# Predictions of a model fitted to DFT for known or invented materials (not simulated directly)

With ML-r2SCAN+rVV10, we obtain for Rb3AlP2 (P1) an elastic constant C33 of 37 GPa.